Calculated results with some random noise added

| compound | symmetry | case | functional | remark | result |
|---|---|---|---|---|---|
| silicon | - | Zn_Si-Ni_i pair | approximate HSE06 | at or just beyond a band edge in HSE06 | transition level above valence band (-1/-2) 1.59 eV |
| rutile TiO2 | - | vacant Ti site with F occupying one O site as its nearest neighbour | approximate HSE06 | sensitive to the host's soft mode; F_O–v_Ti(+2) can rearrange into a lower defect; the host may rearrange around F_O–v_Ti(+2); a lower state of F_O–v_Ti(+2) may be missing; F_O–v_Ti can rearrange into a lower defect; the host may rearrange around v_Ti(0) | binding energy of the +2 complex 0.54 eV |
| monoclinic HfO2 | - | Mg_Hf substitution paired with a S_O substitution | approximate HSE06 | - | binding energy of the neutral pair 3.59 eV |
| α-Al2O3 | - | Cl_O-V_O pair | approximate HSE06 | - | defect-pair binding energy for Cl_O(+1) + v_O(+2) → Cl_O–v_O(+3) -0.65 eV |
| wurtzite GaN | - | Be occupying one Ga site with an empty N lattice site as its nearest neighbour | approximate HSE06 | - | distance of the +2/0 level below the conduction band 2.27 eV |
| wurtzite AlN | P63mc | Be on Al's site next to Be on Al's site | approximate HSE06 | the host may rearrange around Be_Al–Be_Al(+1) | binding energy at E_F = the valence band's top 0.91 eV |
| SiC | P63mc | mobile interstitial Ga, q = +1, 4H | approximate HSE06 | - | hopping barrier for long-range diffusion (within the (0 0 1) plane) 1.8 eV |
| zinc-blende BAs | - | beryllium at a boron site paired with a missing arsenic atom | approximate HSE06 | Be_B–v_As can rearrange into a lower defect; v_As(+1) can rearrange into a lower defect | binding energy (attraction positive) for Be_B(-1) + v_As(+1) → Be_B–v_As(0) 1.63 eV |